Machine-learning estimates, not calculations

## RbSmS₂ (101̄4) grown on NbFeSb (110)
ML-r2SCAN+rVV10 results
work of separation: 1.17 J/m²

## HfIr₃ (110) grown on Mg (0001)
ML-r2SCAN+rVV10 results
work of separation: 3.81 J/m²

## P-6m2 TaN(10-10) on P6/mmm TaB2(0001)
ML-r2SCAN+rVV10 results
work of separation: 3.76 J/m²

## Tc (101̄0) grown on TiIr₃ (100)
ML-r2SCAN+rVV10 results
work of separation: 5.82 J/m²

## Y₂SiO₅ (001) (X2 oxyorthosilicate type) with a Pd (001) overlayer
ML-r2SCAN+rVV10 results
remark: this method failed a lab check: a work of adhesion's change between two substrates
work of separation: 1.12 J/m²

## Ru (101̄0) grown on Fe₃O₄ (100)
ML-r2SCAN+rVV10 results
work of separation: 3.55 J/m²

## NbPd₃ (101) grown on MgRh₂O₄ (110)
ML-r2SCAN+rVV10 results
remark: this method failed a lab check: work of separation
work of separation: 4.67 J/m²

## Fe (100) grown on BaGeO₃ (001)
ML-r2SCAN+rVV10 results
remark: this method failed a lab check: work of separation
work of separation: 0.77 J/m²